Estimates, from a fitted model

For each compound: ML-estimated thermal conductivity [W/(m K)]; ML-estimated Debye temperature [K]; ML-estimated enthalpy of formation [eV/atom]; ML-estimated shear modulus [GPa]
CaPRhO4, 3.47, 433, -2.45, 43.4
Sn0.1Ge0.9Se, 0.91, 213, -0.29, 17.2
Sc0.98Tm0.02BO3, 19.1, 710, -3.37, 82
GaNi2B (gallium nickel boride), 34.1, 410, -0.34, 71
Nb4SnTe4 (niobium tin telluride), 1.27, 209, -0.47, 29.9
Cd2Ge (cadmium germanide), 12.1, 231, 0.01, 25.9
Al2Si (aluminum silicide), 68, 453, 0.00, 35.4
BeAs (beryllium arsenide) (Pbca, #61), 12.2, 477, -0.24, 68